Q: What does ML-r²SCAN with HSE06's shift give for amorphous Ge–Se–S (16 at.% Ge, 49 at.% Se and 35 at.% S) (remark: a learned potential made the glass; this method failed a lab check)?
A: The predicted optical band gap (Tauc) is 1.91 eV.